# Surrogate-model predictions (not simulated directly)

At the ML-r²SCAN level, amorphous CoNbTi (atomic ratio Co:Nb:Ti = 75:13:12) (remark: a learned potential made the glass; the modulus is about 15% above a fully relaxed glass's) shows a Young's modulus of 151 GPa.
According to ML-r2SCAN+rVV10, amorphous W12.5B10.8Pb7.3Ca4.2O65.2 (remark: a learned potential made the glass) has a Young's modulus of 36.4 GPa.
According to ML-r2SCAN+rVV10, amorphous Co54Hf46 oxynitride with 7% N (remark: a learned potential made the glass) has a Young's modulus of 127 GPa.
According to ML-r2SCAN+rVV10, amorphous Ta22.7Ti5.3Si1.5O70.5 (remark: a learned potential made the glass) has a Young's modulus of 93 GPa.
According to ML-r2SCAN+rVV10, amorphous Al52Hf25Y23 oxide (remark: a learned potential made the glass) has a Young's modulus of 138 GPa.
At the ML-r2SCAN+rVV10 level, amorphous AlCN (atomic ratio Al:C:N = 41:54:5, 2.896 g/cc) (remark: a learned potential made the glass) shows a Young's modulus of 291 GPa.
At the ML-r2SCAN+rVV10 level, amorphous MgGeSe (atomic ratio Mg:Ge:Se = 27:46:27) (remark: a learned potential made the glass) shows a Young's modulus of 62 GPa.
At the ML-r2SCAN+rVV10 level, amorphous Si–Ta–O–N (20.2 at.% Si, 12.9 at.% Ta, 54.8 at.% O and 12 at.% N) (remark: a learned potential made the glass) shows a Young's modulus of 91 GPa.